Properties predicted by machine learning for materials that may not exist.

orthorhombic Sc$_3$TaO$_7$ [C222$_1$], Mo at the Ta position ($\mathrm{Mo_{Ta}}$)
functional: ML-r2SCAN with HSE06 band edges
remark: further charges may be stable
donor level (+/0) above E$_v$: 2.9 eV

Ca3SnO [Pm-3m], Sb on Sn's site
functional: ML-DD-RSH-CAM
remark: further charges may be stable
donor level (+/0) above E$_v$: 0.3 eV

cubic MgS [Fm$\bar{3}$m], Cr at the Mg position ($\mathrm{Cr_{Mg}}$)
functional: ML-HSE06
remark: further charges may be stable
donor level (+/0) above E$_v$: 1.4 eV

BN [P63mc], interstitial Ag
functional: ML-r2SCAN with HSE06 band edges
remark: further charges may be stable
donor level (+/0) above E$_v$: 3.8 eV

feldspar-type SrGa$_2$Si$_2$O$_8$, La at the Sr position ($\mathrm{La_{Sr}}$)
functional: ML-DD-RSH-CAM
remark: further charges may be stable
donor level (+/0) above E$_v$: 7.4 eV

orthorhombic Na$_2$PtSe$_2$ [Cmc2$_1$], F at the Se position ($\mathrm{F_{Se}}$)
functional: ML-HSE06
remark: further charges may be stable
donor level (+/0) above E$_v$: 0.8 eV

tetragonal AlGaAs$_2$ [I$\bar{4}$2d], As antisite on the Al site ($\mathrm{As_{Al}}$)
functional: ML-HSE06
remark: further charges may be stable
donor level (+/0) above E$_v$: 1.0 eV

rhombohedral Ba$_3$V$_2$O$_8$ [R$\bar{3}$m], Cl at the O position ($\mathrm{Cl_{O}}$)
functional: ML-HSE06
remark: further charges may be stable
donor level (+/0) above E$_v$: 3.3 eV

orthorhombic KSc$_3$O$_5$ [Pnma], missing K atom ($\mathrm{v_{K}}$)
functional: ML-HSE06
remark: further charges may be stable
donor level (+/0) above E$_v$: 0.5 eV

orthorhombic MgZnZrO$_4$ [Imma], Mg antisite on the Zn site ($\mathrm{Mg_{Zn}}$)
functional: ML-HSE06
remark: further charges may be stable
donor level (+/0) above E$_v$: 0.5 eV

rhombohedral Ba$_7$Zr(BO$_3$)$_6$ [R$\bar{3}$], La at the Ba position ($\mathrm{La_{Ba}}$)
functional: ML-HSE06
remark: further charges may be stable
donor level (+/0) above E$_v$: 4.7 eV

MgHgSi2P4 [I-4], Tm on Mg's site
functional: ML-r2SCAN with HSE06 band edges
remark: further charges may be stable; 4f levels left out
donor level (+/0) above E$_v$: 2.1 eV

langasite-type Ca$_3$Al$_3$NbSi$_2$O$_{14}$, Gd at the Al position ($\mathrm{Gd_{Al}}$)
functional: ML-r2SCAN with HSE06 band edges
remark: further charges may be stable; 4f levels left out
donor level (+/0) above E$_v$: 1.4 eV

SrSnO3 [C2/m], interstitial H
functional: ML-DD-RSH-CAM
remark: further charges may be stable
donor level (+/0) above E$_v$: 5.3 eV

MgSiAs2 [I-42d], Nd on Mg's site
functional: ML-r2SCAN with HSE06 band edges
remark: further charges may be stable; 4f levels left out
donor level (+/0) above E$_v$: 1.7 eV

tetragonal MgBeSe$_2$ [I$\bar{4}$2d], Fe at the Mg position ($\mathrm{Fe_{Mg}}$)
functional: ML-DD-RSH-CAM
remark: further charges may be stable
donor level (+/0) above E$_v$: 1.1 eV

orthorhombic SrCuScSe$_2$S [Cmcm], La at the Sr position ($\mathrm{La_{Sr}}$)
functional: ML-r2SCAN with HSE06 band edges
remark: further charges may be stable
donor level (+/0) above E$_v$: 1.6 eV

monoclinic LuTaO$_4$ [P2/c], Ta interstitial ($\mathrm{Ta_{i}}$)
functional: ML-r2SCAN with HSE06 band edges
remark: further charges may be stable
donor level (+/0) above E$_v$: 4.4 eV

Ca7GeN6 [Pbcn], interstitial Ca
functional: ML-r2SCAN with HSE06 band edges
remark: further charges may be stable
donor level (+/0) above E$_v$: 2.7 eV

Hg2SnSe4 [I-4], Se on Hg's site
functional: ML-HSE06
remark: further charges may be stable
donor level (+/0) above E$_v$: 0.4 eV

Ba3ZnPtO6 [R-3c], C on O's site
functional: ML-HSE06
remark: further charges may be stable
donor level (+/0) above E$_v$: 1.5 eV

orthorhombic SrBaSn [Pnma], Sr interstitial ($\mathrm{Sr_{i}}$)
functional: ML-r2SCAN with HSE06 band edges
remark: further charges may be stable
donor level (+/0) above E$_v$: 0.5 eV

tetragonal PdSe [P4$_2$/mbc], F at the Se position ($\mathrm{F_{Se}}$)
functional: ML-r2SCAN with HSE06 band edges
remark: further charges may be stable
donor level (+/0) above E$_v$: 0.9 eV

cubic Ca$_2$InNbO$_6$ [Fm$\bar{3}$m], interstitial Li atom ($\mathrm{Li_{i}}$)
functional: ML-r2SCAN with HSE06 band edges
remark: further charges may be stable
donor level (+/0) above E$_v$: 4.3 eV